compound & theory & remark & Young's modulus [GPa] \\
\hline
Si$_{62}$W$_{33}$H$_5$ glass (mass density 2.479 g cm⁻³) & ML-r2SCAN+rVV10 & a learned potential made the glass & 185 \\